# A fitted model's guesses for known or invented materials

[ML-r2SCAN+rVV10] Zn6Fe2P2Te5 in P-1, #2: estimated band gap Eg = 0.38 eV
[ML-optB86b-vdW] NbRuIr2 in P4/mmm, #123: estimated band gap Eg = 0.00 eV
[ML-DFT-r2SCAN] Sc5Zn3Ni2Ag7 in C2/m: estimated band gap Eg = 0.00 eV
[ML-DFT-r2SCAN] YZn2In in I-4m2, #119: estimated band gap Eg = 0.00 eV
[ML-DFT-PBEsol] CsY3Hf2O9 in P2_1/m, #11: estimated band gap Eg = 3.62 eV
[ML-DFT-r2SCAN] Tb(TeO3)F in Pnna, #52 (remark: 4f levels left out): estimated band gap Eg = 4.08 eV
[ML-DFT-r2SCAN] In2Hf5NbN8 in I4/mmm, #139: estimated band gap Eg = 0.00 eV
[ML-DFT-r2SCAN] HfTaNb6Ir8 in R-3m, #166: estimated band gap Eg = 0.00 eV